According to ML-DFT-r2SCAN, CaY4InCu9 (space group I-4m2) has an electron-phonon resistivity at 300 K of 41 uOhm cm.
At the ML-DFT-r2SCAN level, crystalline Zr3HfC4 on amorphous Al2O3 (remark: a learned potential made the glass) shows a W_sep (unrelaxed) of 1.6 J m⁻².
At the ML-DFT-r2SCAN level, Ca3Y2WO9 (space group P-3m1) shows a bulk modulus B0 of 132 GPa.
At the ML-r²SCAN+rVV10 with HSE06 band edges level, a cubic PbS (100)/monoclinic Al2O3 (100) heterostructure shows a valence-band offset (PbS minus Al2O3) of 3.2 eV.
At the ML-DFT-r2SCAN level, CaAuGaO4 (space group Pna2_1) (remark: without LO-TO splitting) shows a highest phonon wavenumber at q = 0 (without LO–TO splitting) of 722 cm-1.
At the ML-DFT-HSE06 level, a Li interstitial defect in Rh2O3(II)-type Ga2O3 (remark: further charges may be stable) shows a (1+/0) charge transition level above the VBM of 4.3 eV.
At the ML-r²SCAN with HSE06 band edges level, the HfRu/In2AsP (110) interface (remark: this method failed a lab check) shows a Schottky barrier to the conduction band of -0.1 eV.
At the ML-r²SCAN+rVV10 level, amorphous Zn64Hf28Sn8 oxide (remark: a learned potential made the glass) shows a tensile modulus of 111 GPa.
According to an ML model of the study of a defect (r²SCAN, against HSE06's band edges), a H interstitial defect in Cd2Ge2AsP3 (space group C2) (remark: further charges may be stable) has a defect formation energy at mid-gap under the most favorable growth conditions of 1.3 eV.
At the ML-r²SCAN+rVV10 with HSE06 band edges level, N incorporated on the Te sublattice in Li2CuTaTe4 (space group P-42m) (optimal growth conditions for forming the defect) (remark: further charges may be stable) shows a defect formation energy with EF halfway between the VBM and CBM of 2.3 eV.
At the ML-DFT-r2SCAN level, TiNbMn2Co4Sb4 (space group I-4) shows a ΔEf of -0.3 eV atom⁻¹.
At the ML-r²SCAN, quasi-harmonic to first order level, ScZrCo2 (space group P4/mmm) shows a r2SCAN-calculated average linear thermal expansivity at T = 300 K of 9 ppm/°C.
According to ML-DFT-r2SCAN, a neutral O vacancy in SmNi3Al4O12 (space group Im-3) (O-rich) has an E_f of 2.5 eV.
At the ML-DFT-HSE06 level, the (100) face of sphalerite ZnTe (from the bulk band edges) shows an ionization potential (IP) of 5.4 eV.
At the ML-r²SCAN+rVV10 level, Ba3Mg2As4 (space group C2/m) (remark: without LO-TO splitting) shows a highest phonon wavenumber at q = 0 (without LO–TO splitting) of 302 cm-1.
At the ML-DFT-r2SCAN level, the (001) face of Mn2Ga4FeIr (space group P1) shows a specific surface energy of 1.3 J m⁻².
According to ML-r²SCAN+rVV10, TlInTe2 (space group I-42d) has an αV/3 at 300 K of 13 ppm/°C.
According to an ML model of the study of a defect (r²SCAN, against HSE06's band edges), P incorporated on the Si sublattice in SiO2 (space group Ibam) (remark: further charges may be stable) has a defect formation energy at mid-gap under the most favorable growth conditions of 0.2 eV.
At the ML-r²SCAN+rVV10 with HSE06 band edges level, a rhombohedral ZnSnF6 (01-12)/tetragonal BaTiO3 (110) heterostructure shows a valence-band offset (ZnSnF6 minus BaTiO3) of -3.1 eV.
At the ML-DFT-r2SCAN level, non-crystalline Si0.54Al0.46O1.08N0.46 (remark: a learned potential made the glass) shows a static relative permittivity of 7.3.
According to ML-r²SCAN+rVV10, orthorhombic Ti6Ge5 (010) with a cubic V (110) overlayer (remark: this method failed a lab check) has an ideal work of separation of 4.3 J m⁻².
According to ML-r²SCAN+rVV10, non-crystalline Si55Sb19Te26 (at.%) (remark: a learned potential made the glass) has a formation energy per atom of 0.1 eV atom⁻¹.
At the ML-r²SCAN+rVV10 with HSE06 band edges level, Co on Fr's site in FrBiS2 (space group Pnma) (in the growth that favours it most) (remark: further charges may be stable) shows a defect formation energy with EF halfway between the VBM and CBM of 1.6 eV.
At the ML-DFT-PBEsol level, La2SnSi2 (space group Cmmm) shows a ΔEf of -0.8 eV atom⁻¹.